Estimated by a model fitted to DFT

Within ML-predicted r2SCAN, Re_i carrying total charge 0 in zinc-blende InP is found to have a migration enthalpy of 0.95 eV. C occupying one O site as a nearest neighbour of the Mo-on-Ga substitution in β-Ga2O3 was studied in estimated HSE06, where its charge-neutral pair binding energy equals 0.9 eV. Ag on Zn's site next to Te on O's site in B4 ZnO was studied in ML-HSE06, where its binding energy of the +3 complex equals 1.38 eV. A complex of a single K interstitial and Si on the O sublattice at nearest-neighbour separation in bixbyite Sc2O3 was studied in ML-estimated HSE06, where its pair binding energy (Si_O(-1) + K_i(+1) → Si_O–K_i(0)) equals 0.65 eV. Within ML-predicted r2SCAN, the +2 state of interstitially diffusing Co in Y2O3 (bixbyite) is found to have a migration barrier of 1.02 eV. The Sr_Al-Y_La pair in rhombohedral perovskite LaAlO3 was studied in ML-estimated HSE06, where its pair binding energy (Sr_Al(-1) + Y_La(0) → Sr_Al–Y_La(-1)) equals 0.2 eV. Within ML-HSE06, the 1NN complex of one Ga atom in place of a host Si atom with As on the Si sublattice in β-Si3N4 is found to have a pair binding energy (As_Si(+1) + Ga_Si(0) → As_Si–Ga_Si(+1)) of 0.19 eV. Na occupying one Ga site directly beside a single K atom replacing Ga in zinc-blende GaAs was studied in ML-HSE06 (remark: shallow levels aren't counted), where its transition level below conduction band (0/-1) equals 0.95 eV. Within ML-estimated HSE06, substitutional Al on the Ge site as a nearest neighbour of a single Te atom replacing Ge in diamond-cubic Ge (Fd-3m) is found to have a binding energy with pair and constituents neutral of 1.59 eV. A single N atom replacing O in the first coordination shell of the Li_Be substitutional defect in alpha-BeO was studied in ML-predicted HSE06 (remark: shallow levels aren't counted), where its -1/-2 ionization level above the VBM equals 4.24 eV. Within ML-predicted HSE06, a complex of an In atom occupying a Hf site and Nb substituting for Hf in baddeleyite-type HfO2 (remark: shallow levels aren't counted) is found to have a transition level below conduction band (+1/0) of 5.34 eV. A nearest-neighbor pair of Na in place of one Si atom and Br at an O site in quartz (SiO2) (P3221) was studied in ML-predicted HSE06, where its binding energy (positive if they attract) (Br_O(+1) + Na_Si(0) → Br_O–Na_Si(+1)) equals 3.45 eV. Mg on the B sublattice with a single P atom replacing As as its nearest neighbour in cubic BAs (F-43m) was studied in surrogate HSE06, where its pair binding energy at total charge -1 equals 0.43 eV. Within ML-estimated HSE06, Sr occupying one Hf site and one Ti atom in place of a host Hf atom side by side in Hf0.5Zr0.5O2 in hafnia's polar orthorhombic form, with Hf and Zr in alternate (001) planes is found to have an energy released by the reaction Sr_Hf(+1) + Ti_Hf(0) → Sr_Hf–Ti_Hf(+1) of 0.64 eV. Within estimated HSE06, Ga on Zn's site next to La on Ga's site in crystalline InGaZnO4, with Ga and Zn ordered in rows is found to have a reaction energy gain for Ga_Zn(+1) + La_Ga(0) → Ga_Zn–La_Ga(+1) of 0.1 eV. The In_Si-O_Si pair in zircon-type HfSiO4 was studied in ML-HSE06, where its binding energy for E_F pinned at the conduction band's bottom equals -0.73 eV. Within ML-predicted HSE06, As occupying one O site and Zn substituting for Ge side by side in quartz-type GeO2 (remark: shallow levels aren't counted) is found to have a transition level for +3/+2 relative to the VBM of 1.56 eV. Within estimated r2SCAN, mobile interstitial Y in charge state +3 in SiC (P63mc) (4H) is found to have a migration energy of 2.44 eV. The Li_i-N_i pair in silicon was studied in ML-HSE06 (remark: shallow levels aren't counted), where its location of ε(+1/0) above the valence band edge equals 0.17 eV. Within ML-HSE06, an extra Cr atom between lattice sites next to one F atom in place of a host Te atom in zinc-blende ZnTe (remark: shallow levels aren't counted) is found to have a transition level above valence band (+2/+1) of 0.46 eV. Within ML-HSE06, a complex of a vacancy on the O sublattice and the Lu_Zr substitutional defect at nearest-neighbour separation in zircon (ZrSiO4) is found to have a pair binding energy for a Fermi level at the valence band's top of 0.51 eV. A nearest-neighbor pair of a Nb atom occupying an Al site and a Fe_Al substitution in wurtzite AlN was studied in estimated HSE06, where its fixed-charge binding energy for Fe_Al(0) + Nb_Al(+1) → Fe_Al–Nb_Al(+1) equals 0.96 eV. Within ML-estimated HSE06, the nearest-neighbour pair of Y substituting for Zr and an interstitial Cu atom in monoclinic ZrO2 is found to have a binding energy (positive if they attract) (Y_Zr(-1) + Cu_i(-1) → Y_Zr–Cu_i(-2)) of 0.05 eV. The Y_Al-C_i complex in α-Al2O3 was studied in ML-HSE06, where its association energy for Y_Al(0) + C_i(0) → Y_Al–C_i(0) equals 0.48 eV. The interstitial Re atom with charge 0 in SiGe (F-43m) (ordered zinc-blende) was studied in estimated r2SCAN, where its hopping barrier for long-range diffusion equals 1.39 eV. I migration by the interstitial mechanism in ZnSe (F-43m) (zinc-blende, charge +1) was studied in ML-HSE06, where its long-range migration barrier equals 0.76 eV. One N atom in place of a host O atom next to the Na-on-Si substitution in Si2N2O (Cmc21) was studied in estimated HSE06 (remark: shallow levels aren't counted), where its thermodynamic charge transition level (-2/-3) from the valence band equals 4.04 eV. Within ML-predicted HSE06, the Sc_La-Si_La complex in hexagonal La2O3 is found to have a defect-pair binding energy for Sc_La(+1) + Si_La(+1) → Sc_La–Si_La(+2) of 0.36 eV. O in place of one Sb atom paired with Te on the Sb site in cubic GaSb was studied in ML-HSE06 (remark: shallow levels aren't counted), where its transition level above valence band (+2/0) equals 0.12 eV. Within ML-estimated HSE06, Si on the In site beside substitutional Se on the O sublattice in bixbyite In2O3 (remark: shallow levels aren't counted) is found to have an energy of the +3/+1 transition above the valence band top of 1.22 eV. Within surrogate HSE06, one F atom in an interstitial position immediately neighbouring one Be atom in place of a host Zn atom in zinc-blende ZnS (remark: shallow levels aren't counted) is found to have a transition level above valence band (0/-1) of 0.86 eV. The Ga_Cd-I_Te pair in zinc-blende CdTe was studied in ML-estimated HSE06, where its E_B (neutral) equals -0.13 eV.